Estimated by a model fitted to DFT

Within surrogate HSE06, H on Si's site next to In on Si's site in 3C-SiC is found to have a stabilization energy of the pair in H_Si(-1) + In_Si(-1) → H_Si–In_Si(-2) of 0.15 eV.
Within estimated HSE06, C at a site normally held by O with the Fe_Al substitutional defect as its nearest neighbour in α-Al2O3 (space group R-3c) is found to have a reaction energy gain for C_O(-1) + Fe_Al(0) → C_O–Fe_Al(-1) of 1.28 eV.